A fitted model's guesses for known or invented materials (not first-principles results):

face-centered cubic Pt, isolated Ni impurity by ML-r2SCAN meta-GGA → impurity solution energy relative to its pure element -0.39 eV